Surrogate-model predictions

Crystal, Symmetry, Case, Functional, Remark, Result
baddeleyite-type HfO2, -, complex of antisite oxygen on the hafnium sublattice and substitutional lanthanum on the hafnium site, ML-predicted HSE, shallow levels aren't counted, transition level ε(2+/+) measured from the VBM 0.52 eV
alpha-Al2O3, "R-3c, rhombohedral", complex of beryllium in an interstitial position and substitutional germanium on the aluminum site, estimated HSE, -, Eb (isolated defects minus complex) for neutral defects 2.16 eV